Surrogate-model predictions

[ML-r2SCAN+rVV10] Pnma PtGe(011) on Immm K2PtS2(011) (remark: this method failed a lab check: work of separation): work of separation W_sep = 0.85 J m⁻²
[ML-r2SCAN+rVV10] Cmcm Nb2B3(111) on Im-3m W(100): work of separation W_sep = 5.07 J m⁻²
[ML-r2SCAN+rVV10] Ru (10-10) [P63/mmc] on ThCu2P2 (0001) [P-3m1] (remark: this method failed a lab check: work of separation): work of separation W_sep = 3.02 J m⁻²
[ML-r2SCAN+rVV10] interface between Pb (001) and Co-terminated CoSi (111) (FeSi structure) (remark: this method has passed no lab check, and failed one on pairs that react): work of separation W_sep = 1.56 J m⁻²
[ML-r2SCAN+rVV10] Ti6Ge5 (110) [Ibam] on ThTe (110) [Pm-3m]: work of separation W_sep = 1.99 J m⁻²
[ML-r2SCAN+rVV10] TiRu (110) [Pm-3m] on ZrAl3 (101) [I4/mmm]: work of separation W_sep = 3.78 J m⁻²
[ML-r2SCAN+rVV10] Im-3m Ir3Ge7(110) on P63/mmc V2GaC(0001): work of separation W_sep = 4.12 J m⁻²
[ML-r2SCAN+rVV10] Tc (10-10) [P63/mmc] on BaTe3 (100) [P-421m] (remark: this method failed a lab check: work of separation): work of separation W_sep = 2.39 J m⁻²
[ML-r2SCAN+rVV10] P63/mmc Cd(10-11) on I4/m Hf5Te4(110): work of separation W_sep = 1.09 J m⁻²
[ML-r2SCAN+rVV10] Im-3m Fe(110) on P21212 Pd7Se4(100): work of separation W_sep = 2.97 J m⁻²
[ML-r2SCAN+rVV10] Na2Te (110) [Fm-3m] on As2Se3 (010) [P21/c]: work of separation W_sep = 0.3 J m⁻²
[ML-r2SCAN+rVV10] LaSe (100) [Fm-3m] on SrIn2P2 (10-10) [P63/mmc] (remark: this method failed a lab check: work of separation): work of separation W_sep = 0.64 J m⁻²